ML estimates for real and hypothetical materials.

Within ML-r²SCAN, the (311) surface of Cs2RbIrO6 (Fm-3m) is found to have an ionization energy of 4.12 eV.
Na2UO2Te2 (C2/m) was studied in ML-r²SCAN, where its mh* equals 1.06 mₑ.